Estimated by a model fitted to DFT

ML-estimated DFT-HSE06 predicts that Re migration by the vacancy mechanism in InP [F-43m] (zinc-blende, on In's site, paired with a vacancy of In, charge +1) has a migration barrier of 2.34 eV.
ML-estimated DFT-r2SCAN predicts that Cr migration by the vacancy mechanism in Si [Fd-3m] (diamond-cubic, on Si's site, paired with a vacancy of Si, charge +1) has a migration barrier of 1.35 eV.
ML-DFT-r2SCAN predicts that Mg migration by the vacancy mechanism in ZrN [Fm-3m] (rock-salt, on N's site, paired with a vacancy of N) has a migration barrier of 4.14 eV.
ML-predicted DFT-r2SCAN predicts that N diffusing interstitially in polar orthorhombic HfO₂ (charge state -3) has a migration barrier of 1.32 eV.
ML-predicted DFT-r2SCAN gives diffusion of P-site As via P vacancies in zinc blende GaP (charge state +1) a migration barrier of 2.96 eV.
surrogate DFT-r2SCAN predicts that Si diffusing interstitially in diamond-cubic Ge (charge state +2) has a migration barrier of 1.05 eV.
ML-estimated DFT-r2SCAN gives W diffusing interstitially in tetragonal ZrO₂ (charge state +2) a migration barrier of 2.23 eV.
ML-DFT-r2SCAN gives Sb migration by the interstitial mechanism in YOF [R-3m] (rhombohedral, charge +5) a migration barrier of 3.03 eV.
estimated DFT-r2SCAN gives Ge diffusing interstitially in anatase TiO₂ (charge state 0) a migration barrier of 1.03 eV.
ML-estimated DFT-HSE06 predicts that Nb diffusing interstitially in α-quartz GeO₂ (charge state +5) has a migration barrier of 1.42 eV.
surrogate DFT-r2SCAN gives vanadium diffusing interstitially in α-quartz SiO₂ (charge state +3) a migration barrier of 0.55 eV.
surrogate DFT-r2SCAN gives Br diffusing interstitially in zinc blende BAs (charge state -1) a migration barrier of 1.52 eV.
ML-estimated DFT-HSE06 predicts that diffusion of Ga-site Na via Ga vacancies in β-Ga₂O₃ (charge state -5) has a migration barrier of 1.91 eV.
ML-predicted DFT-HSE06 gives diffusion of Si-site Bi via Si vacancies in 4H-SiC (charge state +3) a migration barrier of 6.84 eV.
ML-predicted DFT-r2SCAN gives H diffusing interstitially in wurtzite GaN (charge state -1) a migration barrier of 1.6 eV.
surrogate DFT-r2SCAN predicts that Mo migration by the interstitial mechanism in CdTe [F-43m] (zinc-blende, charge +2) has a migration barrier of 0.85 eV.